Estimates for ideal, clean interfaces

[surrogate r2SCAN+rVV10] R-3m BaNiF6 (10-10) deposited on I41/a CaZnF4 (112): work of separation = 0.62 J/m²